Surrogate-model predictions

We ran ML-estimated hybrid DFT (HSE06) on the complex formed by an interstitial carbon atom and an interstitial hydrogen atom in 2H-molybdenum disulphide (P63/mmc, no. 194) and found that its binding energy (positive if they attract) (C_i(0) + H_i(-1) → C_i–H_i(-1)) is 2.17 eV.